Neural-network predictions for possibly hypothetical materials.

With ML-r²SCAN+rVV10, we obtain for a-Zn0.51In0.41Ge0.08Ox (remark: a learned potential made the glass) a mass density of 6.1 g/cm3.
With ML-r²SCAN+rVV10, we obtain for amorphous Zr60Ga23Ni17 oxide (remark: a learned potential made the glass) a mass density of 5.5 g/cm3.